Neural-network predictions

Calculations on the BaxCa1−xHfO3 (x = 0.5)/CaSnO3 heterojunction, strained to SrTi0.25Ge0.75O3 (001) with an ML model of a dielectric-dependent hybrid+SOC (remark: this method failed a lab check) yield a hole barrier from the first layer into the second of 0.45 eV.

With ML-DFT-r2SCAN, we obtain for LaZrTaIr2 [I-4m2] a resistivity at 300 K of 29.2 μΩ cm.

Calculations on WSeS [P-3m1] with ML-DFT-r2SCAN yield an electronic permittivity by r2SCAN of 11.3.

Calculations on the a-SiO2/a-HfO2 interface with Ac–B oxide interlayer (cation ratio 75:25) with ML-DFT-r2SCAN (remark: a learned potential made the glass; this method failed a lab check; the HfO2 is largely crystalline) yield a threshold shift of -0.541 V.

Calculations on ZrFeO3 [R-3] with ML-DFT-r2SCAN yield a static permittivity of 19.9.

Calculations on the interface between Co3Nb and amorphous Al2O3 with ML-DFT-r2SCAN (remark: a learned potential made the glass; this method failed a lab check) yield an effective work function of 4.19 eV.

With ML-r2SCAN+rVV10, we obtain for the (001) CaMnSb2 surface [P4/nmm] a work function of 4.85 eV.

With an ML model of the study of a defect (r2SCAN, against HSE06's band edges), we obtain for Sb on S's site in K2Li2Zn3S5 [I-4] (remark: further charges may be stable) a defect's formation energy in mid-gap, under the growth that favours it of 1.43 eV.

With ML-DFT-r2SCAN, we obtain for Al alloyed with W (T = 650 K) a free energy of segregation to grain boundaries of -0.35 eV.

Calculations on the (01-15) surface of Nd3Tb3Pb2C2 [R-3m] with ML-DFT-r2SCAN yield a work function of 2.80 eV.

With ML-r2SCAN+rVV10 with HSE06 band edges, we obtain for a film of Ta(110) on ZnF2(110) an electron barrier of 1.39 eV.

With ML-DFT-r2SCAN, we obtain for GaCoO3 [P-3] a mean lattice thermal conductivity with one isotope of each element at 300 K by the Boltzmann equation in r2SCAN of 29.2 W/(m K).

With ML-DFT-r2SCAN, we obtain for monoclinic ZnWO4 an electronic permittivity by r2SCAN of 4.89.

Calculations on Sm5Ir2Bi [I4/mcm] with ML-DFT-r2SCAN yield a plasma frequency of 2.21 eV.

With ML-r2SCAN+rVV10 with HSE06 band edges, we obtain for the P63/mmc Zr(10-10)/R-3m Sb2Te3(0001) contact (remark: this method failed a lab check) an electron barrier of -0.03 eV.

Calculations on Cu2CdGeTeSe3 [C2] with ML-DFT-HSE06 yield an energy of formation of -0.41 eV per atom.

With ML-r2SCAN+rVV10, we obtain for K2ThCl6 [C2/c] a hole mass of 4.3 m_e.

Calculations on the (310) Hf5TiN4 surface [I4/m] with ML-DFT-r2SCAN yield a surface energy of 1.80 J/m².

Calculations on Ir3Al [P63/mmc] with ML-DFT-r2SCAN (remark: without LO-TO splitting) yield a top optical phonon of 294 cm⁻¹.

Calculations on ZnBeS2 [Pca21] with ML-r2SCAN+rVV10 yield a mean electron mass of 0.50 electron masses.

With ML-r2SCAN+U, we obtain for Mg7NiO8 [R-3m] an energy of formation of -2.83 eV per atom.

With ML-DFT-r2SCAN, we obtain for Zr48Al41Ti11 metallic glass (remark: a learned potential made the glass) a density of 5.09 g/cm³.

Calculations on the (10-11) Pd4Ru8Ge3Si surface [R-3m] with ML-DFT-r2SCAN yield an adsorption energy of COOH by r2SCAN of -1.54 eV.

Calculations on K2MgHgF6 [Fm-3m] with ML-DFT-r2SCAN (remark: without LO-TO splitting) yield a top optical phonon of 520 cm⁻¹.